Estimates, from a fitted model

Correction: the ML-estimated Debye temperature of HfTaTiMnNb is 344 K.
Correction: the ML-estimated Debye temperature of ZrRhIn is 264 K.
Correction: the ML-estimated Debye temperature of cubic VTiZr (Im-3m) is 254 K.
Correction: the ML-estimated Debye temperature of Ho6AlSe2 is 236 K.
Correction: the ML-estimated Debye temperature of AsGe2 is 293 K.
Correction: the ML-estimated Debye temperature of GaBiSeO is 187 K.
Correction: the ML-estimated Debye temperature of Zr3Sb2 is 227 K.
Correction: the ML-estimated Debye temperature of La0.92O0.08Os2Al9.74 is 468 K.